A fitted model's guesses for materials that may not exist (not simulated directly).

We ran ML-r2SCAN on rhombohedral N24Ta7Zr9 [R3, rhombohedral] and found that its estimated energy gap is 0.0 eV. We ran ML-r2SCAN on hexagonal AgLaNiPd3 [P-6c2, hexagonal] and found that its estimated energy gap is 0.0 eV. We ran ML-r2SCAN on triclinic N4RuSc2V [P-1, triclinic] and found that its estimated energy gap is 0.0 eV. When monoclinic C2CoCrGe4Sc6 [Pm, monoclinic] is calculated with ML-r2SCAN, the estimated energy gap is 0.0 eV. When monoclinic Gd2HfO5 [C2/c, monoclinic] is calculated with ML-r2SCAN, the estimated energy gap is 4.4 eV. When monoclinic HSZn [P2_1, monoclinic] is calculated with ML-r2SCAN+rVV10, the estimated energy gap is 3.3 eV. When triclinic Ag3CuS10Si4 [P1, triclinic] is calculated with ML-r2SCAN+U+rVV10, the estimated energy gap is 2.3 eV. We ran ML-r2SCAN on orthorhombic AlSn3Y4 [Pmm2, orthorhombic] and found that its estimated energy gap is 0.0 eV.